Neural-network predictions for real and hypothetical materials

We ran ML-r²SCAN on monoclinic WCa₂S₅(20-1) (C2) (from the bulk band edges) and found that its ionisation energy is 5.76 eV.
We ran ML-r²SCAN on tetragonal LuSb₂O₄I(203) (P4/mmm) (from the bulk band edges) and found that its ionisation energy is 5.39 eV.